According to ML-r2SCAN+U+rVV10, CoLiK2F6 (Immm) has a bulk modulus K of 55 GPa.
According to ML-r2SCAN, Mg2Er on AlN(10-10) has an interfacial energy of 1.11 J/m².
At the ML-r2SCAN level, amorphous 47.9HfO2-19.8Al2O3-32.3SrO (mol%) (remark: a learned potential made the glass) shows a static dielectric constant of 13.4.
According to ML-r2SCAN+rVV10 with HSE06 band edges, the AlInN2(100) [wurtzite (11-20)]/CuGaSe2(103) heterointerface, lattice match 2 has a valence band offset ΔEv (positive if lower in the substrate) of -0.94 eV.
According to an ML model of a learned potential, amorphous Sb16Ga5Se52S27 has a density of 4.18 g/cc.
At the ML model of a dielectric-dependent hybrid with spin–orbit coupling level, a β-Al1.5Ga0.5O3/β-Ga2O3 heterostructure, (001) orientation, at the in-plane lattice constant of β-Al0.5Ga1.5O3 (remark: this method failed a lab check) shows a valence band offset ΔEv (positive if lower in the second layer) of -0.27 eV.
According to ML-r2SCAN with HSE06 band edges, S vacancy in RhPS (P21/c) (in the growth that favours it most) (remark: further charges may be stable) has a formation energy (EF = Eg/2) of 2.71 eV.
According to ML-r2SCAN, nickel dissolved at low concentration in Re (P63/mmc) has an enthalpy of solution from the pure element of 0.17 eV.